Estimated by a model fitted to DFT

estimated HSE06 predicts that the titanium-phosphorus pair (TiGa–PO) in monoclinic gallium sesquioxide has a binding energy (positive if they attract) (Fermi level at the conduction band's bottom) of -0.14 eV.
surrogate HSE06 predicts that the oxygen-fluorine pair (Oᵢ–F_O) in corundum (aluminum(III) oxide) has a binding energy (positive if they attract) (F_O(+1) + O_i(0) → F_O–O_i(+1)) of 0.27 eV.